Provenance: each value below was estimated by a machine-learned model emulating the named method, and none was calculated or measured. Some random noise has been added.

The estimated HSE06 value of the E_bind for neutral defects (energy released on pairing) for a vacancy of O next to interstitial Mo in β-Ga2O3 (C2/m) is 2.6 eV.
The estimated HSE06 functional places the binding energy for the manganese-on-W substitution and an extra fluorine atom on the monolayer in adjacent positions in the WSe₂ monolayer lattice (remark: all defects neutral) at 1.2 eV.
For reference, the estimated HSE06 pairing energy (positive = bound) for neutral pair from neutral constituents for a germanium dopant on an indium site neighboring zinc at an interstitial site in cubic In2O3 is -0.8 eV.
Estimated HSE06 predicts the binding energy (positive if they attract) (between neutral defects) for interstitial Hf next to interstitial S in rutile SnO2 (P42/mnm) to be 2.2 eV.
What does estimated HSE06 give for the binding energy of the complex (energy released on pairing) for neutral defects of interstitial Ag next to interstitial Cu in zinc-blende GaP (F-43m)? about 0.5 eV.
This section concerns a substitutional lithium impurity at the silicon site complexed with an interstitial zinc atom in sinoite (Si2N2O), whose pairing energy for neutral pair from neutral constituents (> 0 is attractive) in estimated HSE06 is about 7.1 eV.
Here the binding energy (> 0 is attractive) for neutral defects for substitutional hydrogen on the oxygen site complexed with zinc in an interstitial position (H_O–Zn_i) in anatase TiO2 is given by estimated HSE06 as about 1.46 eV.
Note that the estimated HSE06 pair binding energy (positive = bound) for neutral defects for a pair made of F incorporated on the C sublattice and Sn incorporated on the Si sublattice (F_C–Sn_Si) in 3C-SiC (F-43m, cubic) is 1.8 eV.
In this work, the binding energy (positive if they attract) (between neutral defects) for the Cr_Ga–N_P pair in gallium(III) phosphide (GaP) at the estimated HSE06 level is 0.9 eV.
Entry for the Zn_i–C_N complex in h-BN: estimated HSE06 binding energy (positive if they attract) (between neutral defects) = 4.8 eV.
The table lists the estimated HSE06 E_b for neutral defects (positive means attraction) for the complex formed by interstitial S and interstitial Au (Sᵢ–Auᵢ) in alpha-quartz SiO₂ as 1.56 eV.
The value we adopt for the estimated HSE06 binding energy (positive if they attract) (between neutral defects) of a nearest-neighbor V_Cd–V_Cd pair in CdTe is 0.97 eV.
Applied to interstitial Na next to interstitial W in 4H-SiC (P63mc), estimated HSE06 gives the binding energy (energy cost of separating the pair) for neutral pair from neutral constituents as about 1.9 eV.
The entry for a vacancy of S next to interstitial Ag in 2H-WS2 (P63/mmc) records the estimated HSE06 pair binding energy (neutral defects, positive means attraction) as 2.6 eV.
Within estimated HSE06, the binding energy (positive if they attract) (between neutral defects) for Ru$_{i}$-Cl$_{O}$ in corundum (Al$_{2}$O$_{3}$) comes to about -1.4 eV.
Modelling the Au(i)–Fe(i) center in h-BN with estimated HSE06, one finds that the E_bind (positive if bound) for neutral defects is 2.36 eV.
The estimated HSE06 result for the binding energy (positive if they attract) (between neutral defects) of a pair made of oxygen-site fluorine and a lithium interstitial (F_O–Li_i) in θ-aluminum oxide is about 0.3 eV.
